Estimates, from a fitted model

ML-estimated transverse sound velocity [km s⁻¹]:
Zn0.74Fe0.126Co0.054Mg0.08Al1.99O4 = 4.81
P2MnSn (#225) = 2.78
ZnAlY = 3.37
Ga4Sb6Te15 = 1.66
Ag2Se0.94S0.06 = 1.20
Bi2Ni2TiZn = 2.13
Ti2MgC0.34N0.66 = 4.75
Zr2RuC = 3.16